Values estimated by a neural network for possibly hypothetical materials (not first-principles results).

Mg3Si2Ni3Ge6O22 (C2/c, no. 15), Mg vacancy migration, ion charge: 2, path: the easiest by ML-HSE06 on a learned potential's paths → migration barrier 1.9 eV
Sr2Hf7Te16 (R-3, no. 148), Sr vacancy migration, ion charge: 2, path: the easiest by ML-r²SCAN on a learned potential's paths → migration barrier 1.3 eV
Mn3Al4Fe9Re2 (Pm-3m, no. 221), Fe vacancy migration, path: the easiest by ML-r²SCAN on a learned potential's paths → migration barrier 1.2 eV
Ca3In2O6 (I4/mmm, no. 139), O hopping between interstitial positions, ion charge: -2, path: the easiest by ML-HSE06 on a learned potential's paths → migration barrier 0.8 eV